SrGeS₃O₁₂ in R3c
functional: ML-r²SCAN
formation energy: -1.7 eV/atom

MoVCaO₆ in Cc
functional: ML-r²SCAN+U, with HSE06's ε∞
static ε_r: 21

Na(110) on GaN(11−20) (wurtzite structure)
functional: ML-r²SCAN+rVV10 with HSE06 band edges
n-type Schottky barrier height: 0.9 eV

monolayer MoSi2N4 on Pb(100)
functional: ML-r²SCAN+rVV10
unrelaxed separation energy per unit area: 0.3 J/m^2

a-Sb₄₄Ga₁₂Se₂₆Te₁₈
functional: ML-r²SCAN+D3
remark: a learned potential made the glass
formation energy: -0.2 eV/atom

Zr₃N(10-13) slab in P6₃/mmc
functional: ML-r²SCAN
specific surface energy: 1.9 J/m^2

CuHf₂K₂PSe₆ in P1
functional: ML-r²SCAN+rVV10
remark: without LO-TO splitting
maximum zone-center phonon frequency (no LO-TO splitting): 395 cm⁻¹

amorphous Mo58Si42 oxide
functional: ML-r²SCAN+rVV10
remark: a learned potential made the glass
formation energy: -2.5 eV/atom